formula & space group & theory & remark & result \\
\hline
MgNi$_{2}$Pd$_{8}$ & No. 2 & ML-r²SCAN & - & bulk modulus 164 GPa \\
amorphous Si$_{27.3}$Zr$_{10.1}$O$_{38.2}$N$_{24.4}$ & - & ML-r²SCAN+rVV10 & a learned potential made the glass & dens. 3.46 g/cm³ \\
ScTi$_{6}$SbO$_{16}$ & No. 3 & ML-r²SCAN+U & without LO-TO splitting & highest-frequency Γ mode without LO–TO splitting 821 cm^-1 \\
Cs$_{2}$NbO$_{2}$H$_{4}$ & No. 12 & ML-HSE & - & estimated band gap 2.05 eV \\
barium (110) in contact with lithium tantalate (11$\bar{2}$0) & - & ML-r²SCAN+rVV10 with HSE06 band edges & - & n-SBH 0.50 eV \\
ordered Cu$_{2}$Sn$_{0.5}$Ge$_{0.5}$ & No. 187 & ML-r²SCAN, quasi-harmonic to first order & - & r²SCAN orientation-averaged coefficient of linear thermal expansion at 300 K 20.5 10⁻⁶/K \\
(010) AgHgInTe$_{3}$ surface & No. 8 & ML-r²SCAN+rVV10 & - & γ$_{surf}$ 0.34 J/m^2 \\
(011) Sr$_{2}$Ag$_{4}$In$_{5}$ surface & No. 71 & ML-r²SCAN & - & WF 3.66 eV \\
boron nitride (0001) (P6$_{3}$/mmc) on a potassium lutetium sulfide (0001) (R$\bar{3}$m) substrate & - & ML-r²SCAN+rVV10 with HSE06 band edges & - & valence band offset (BN relative to KLuS$_{2}$) -4.49 eV \\
(112) HfRhGe surface & No. 62 & ML-r²SCAN & - & γ$_{surf}$ 1.88 J/m^2 \\
NaNbO3/KTa0.5Nb0.5O3 on Ba0.5Pb0.5SnO3(001) & - & an ML model of a dielectric-dependent hybrid + SOC & this method failed a lab check & valence band offset (NaNbO$_{3}$ relative to KTa$_{0.5}$Nb$_{0.5}$O$_{3}$) 0.12 eV \\
Hf$_{2}$Ge (101) (I4/mcm) contact to gallium nitride (100) (F$\bar{4}$3m), fit 2 & - & ML-r²SCAN+rVV10 with HSE06 band edges & this method failed a lab check & n-SBH 0.92 eV \\